Surrogate-model predictions

At the ML-HSE06 level, Ta on the Hf sublattice paired with the Fe interstitial at nearest-neighbour distance in HfO2 [Pca21] shows a binding energy (positive if they attract) (Fermi level at the conduction band's bottom) of 0.02 eV.